# Estimates from a network trained on simulations for real and hypothetical materials (not simulated directly)

Calculations on a-HfPSiOx (Hf:P:Si = 52:29:19) with ML-r2SCAN+rVV10 (remark: a learned potential made the glass) yield a ΔE_form of -3.18 eV/atom.